Estimates for ideal, clean interfaces

Compound	Method	Remark	Work of separation [J/m²]
F-43m GaP(100) on Cmc21 Rb2Se3(010)	ML-predicted r2SCAN+rVV10	-	0.55
hexagonal LaBr3 (10-10) with a body-centered cubic Na (110) overlayer	ML-predicted r2SCAN+rVV10	this method failed a lab check: work of separation	0.42
orthorhombic LaGaO3 (100) with a hexagonal ZnO (11-20) overlayer	ML-predicted r2SCAN+rVV10	-	1.44
I4/m Ti5Te4(110) on Fm-3m LaN(100)	ML-predicted r2SCAN+rVV10	this method failed a lab check: work of separation	1.02